Estimated by a model fitted to DFT

fcc Au(100) covered by orthorhombic AuSn4(110) by estimated r²SCAN+rVV10 -> work of separation per unit area 1.83 J m⁻²